Surrogate-model predictions

wurtzite gallium(III) nitride, interstitial W (W(i)) diffusion, charge state +4 | estimated DFT-r2SCAN | migration barrier: 1.46 eV
monoclinic hafnia (P21/c), Si–Li defect pair (Si(O)–Li(Hf)) | ML-predicted DFT-HSE06 | complex binding energy (positive = bound) for neutral pair from neutral constituents: 7.98 eV
monoclinic zirconium dioxide, P–Cl defect pair (P(O)–Cl(O)) | ML-DFT-HSE06 | complex binding energy (positive = bound) for (Cl(O)-P(O))^{2-} from Cl(O)^{-} + P(O)^{-}: 0.42 eV
θ-aluminum oxide, P–vacancy pair moving on the O sublattice, charge state +1 | ML-DFT-HSE06 | migration barrier: 2.79 eV
3C-silicon carbide, Sn–vacancy pair moving on the C sublattice, charge state +2 | ML-estimated DFT-HSE06 | migration barrier: 7.46 eV
bixbyite indium(III) oxide, interstitial Fe (Fe(i)) diffusion, charge state 0 | ML-estimated DFT-r2SCAN | migration barrier: 0.82 eV
HZO (Pc), Zn–W defect pair (Zn(Hf)–W(Hf)), an ordered alloy | estimated DFT-HSE06 (remark: shallow levels aren't counted) | (4+/3+) transition level above the valence band: 0.15 eV
α-quartz SiO2 (P3221), C on Si's site next to interstitial C | ML-estimated DFT-HSE06 | complex binding energy (positive = bound) for (C(Si)-C(i))^{+} from C(Si)^{0} + C(i)^{+}: 2.42 eV
beta-Ga2O3 (C2/m), In on Ga's site next to interstitial N | ML-predicted DFT-HSE06 | complex binding energy (positive = bound) for (In(Ga)-N(i))^{0} from In(Ga)^{0} + N(i)^{0}: -0.07 eV